Throughout this document, values are a machine-learned model's estimates of what the named functional would produce, not calculations or measurements. Some random noise has been added.

Turning to the ruthenium interstitial at an interface site in the a-Si₀.₉Ge₀.₁O₂/Si (001) stack (remark: an idealized interface; a learned potential made the glass), the surrogate r2SCAN energy of segregation (dopant at the optimal interface site minus dopant in the semiconductor) amounts to -0.9 eV.
Applied to aluminum on the Si sublattice sitting between the C₄₉-TiSi₂ film and the SiGe (001) surface (remark: an idealized interface), surrogate r2SCAN gives the segregation energy (energy change on moving the dopant from inside the semiconductor to its most stable interface site) as -0.9 eV.
Turning to the tungsten interstitial where Zr (hcp) meets Si (111) (remark: an idealized interface), the surrogate r2SCAN interface segregation energy (lowest-energy interface site minus semiconductor bulk site) amounts to -3.73 eV.
The value we adopt for the surrogate r2SCAN segregation energy (final minus initial energy as the dopant leaves the semiconductor interior for the best interface site) of an extra chromium atom between lattice sites at the junction of CoSi₂ and Ge (001) (remark: an idealized interface) is -3.43 eV.
Surrogate r2SCAN predicts the segregation energy per atom (most stable interface position minus a position inside the semiconductor) for boron occupying one Si site at the buried interface of LaIr₅-covered Si (111) (remark: an idealized interface) to be -0.7 eV.
According to surrogate r2SCAN, the interface segregation energy (lowest-energy interface site minus semiconductor bulk site) for the B_i defect at the interface that SiGe (110) forms with TaB₂ (AlB2 type) (remark: an idealized interface) equals -3.0 eV.
For the segregation energy (dopant energy at the best interface site minus that inside the semiconductor) of the YIn/Si (111) heterointerface hosting a single tin atom replacing Si (remark: an idealized interface), surrogate r2SCAN yields about -1.0 eV.
Density functional theory with surrogate r2SCAN puts the dopant segregation energy for the ScB₂/Si (001) heterointerface hosting one iron atom in an interstitial position (remark: an idealized interface) at -2.7 eV.
Next is an interface between Sc₂Pt and Si (110) containing a single iron interstitial (remark: an idealized interface), where surrogate r2SCAN puts the segregation energy (dopant energy at the best interface site minus that inside the semiconductor) at -1.7 eV.
The surrogate r2SCAN data give the best-site segregation energy for one gallium atom in place of a host Si atom at the interface of Si (110) with an overlayer of YZn₃ (remark: an idealized interface) as about -0.6 eV.
With exchange and correlation described by surrogate r2SCAN, the dopant segregation energy (positive if the dopant prefers the semiconductor interior to every interface site) for indium on the Si sublattice at the interface that SiGe (110) forms with ScSi (remark: an idealized interface) is -1.0 eV.
For the segregation energy (dopant energy at the best interface site minus that inside the semiconductor) for a single niobium interstitial located at the Si (001)/a-Sn₀.₆Zn₀.₄O₁.₆ boundary (remark: an idealized interface; a learned potential made the glass), the surrogate r2SCAN value is about -1.28 eV.
The surrogate r2SCAN number for the segregation energy (negative when the best interface site is more stable than a site inside the semiconductor) of interstitial nickel sitting between the ScGe film and the SiGe (001) surface (remark: an idealized interface) is about -1.07 eV.
Surrogate r2SCAN puts the segregation energy (final minus initial energy as the dopant leaves the semiconductor interior for the best interface site) for one beryllium atom in place of a host Si atom at the junction of Sc₃RuC₄ and Si (110) (remark: an idealized interface) at -1.39 eV.
